Neural-network predictions for real and hypothetical materials (not simulated directly).

formula & method & remark & work of separation [J/m²] \\
\hline
hexagonal BeO (101̄0) on top of cubic K₂O (111) & ML-r2SCAN+rVV10 & this method failed a lab check & 0.31 \\